formula & method & energy per unit area to separate the interface into unrelaxed slabs [J/m^2] \\
\hline
Sb2Te3 monolayer supported on Ti3C2Cl2 & ML-r2SCAN+rVV10 & 0.22 \\
GeS monolayer supported on Bi(0001) & ML-r2SCAN+rVV10 & 0.36 \\
HfSe2 monolayer supported on Sc(10-10) & ML-r2SCAN+rVV10 & 2.23 \\
HfSe2 monolayer supported on Pd(100) & ML-r2SCAN+rVV10 & 1.36 \\
GeSe monolayer supported on NbN(100) & ML-r2SCAN+rVV10 & 1.57 \\
antimonene monolayer supported on NiSi2(111) & ML-r2SCAN+rVV10 & 0.79 \\
arsenene monolayer supported on Cd(0001) & ML-r2SCAN+rVV10 & 0.44 \\
WSe2 monolayer supported on Ti(11-20) & ML-r2SCAN+rVV10 & 1.73 \\